Estimated by a model fitted to DFT

[surrogate r²SCAN+rVV10] Li3As(10-10) [P6_3/mmc] covered by Ga2AsP(100) [P-4m2] [zincblende (110)]: separation work = 0.71 J m-2
[surrogate r²SCAN+rVV10] W(111) [Im-3m] covered by Yb(100) [Fm-3m]: separation work = 2.75 J m-2